Machine-learning estimates, not calculations

compound  theory  remark  work of separation [J/m²]
SrPd₂(110) deposited on Co₂MnSi(110)  ML-estimated r2SCAN+rVV10  -  3
Cmce Ga(001) on P63/mcm Sc5Si3(0001)  ML-estimated r2SCAN+rVV10  -  3
body-centered cubic W(110) deposited on Bi₂In₄S₉(001)  ML-estimated r2SCAN+rVV10  this method failed a lab check: work of separation  2.6
Pt₃Te₄(0001) deposited on PtAl(110)  ML-estimated r2SCAN+rVV10  -  1.4
Cu₃Sn(021) deposited on IrO₂(101)  ML-estimated r2SCAN+rVV10  -  2
Pm-3m ZrRu(100) on P4/nmm NdOCl(001)  ML-estimated r2SCAN+rVV10  this method failed a lab check: work of separation  0.9
Ti₃SiC₂(0001) deposited on AlB₂(0001)  ML-estimated r2SCAN+rVV10  -  7.1
La₂SiO₅(1̄01) covered by Ti(0001)  ML-estimated r2SCAN+rVV10  this method failed a lab check: a work of adhesion's change between two substrates  1.7
Pt(111) deposited on Nb₅Si₃(100)  ML-estimated r2SCAN+rVV10  -  5.2
corundum-structured In₂O₃(112̄0) covered by CoAl(110)  ML-estimated r2SCAN+rVV10  this method failed a lab check: a work of adhesion's change between two substrates  2.2
quartz-structured GeO₂(0001) covered by Be(0001)  ML-estimated r2SCAN+rVV10  this method failed a lab check: a work of adhesion's change between two substrates  0.3
Gd₂BiO₂(103) deposited on Fe₃Al₂Si₄(001)  ML-estimated r2SCAN+rVV10  -  1.9